ML-r2SCAN predicts that Ta3Cr3Ga2Ge in P-62m has an estimated band gap Eg of 0.00 eV.
ML-r2SCAN gives CaCdVO3Te in P4/nmm an estimated band gap Eg of 0.09 eV.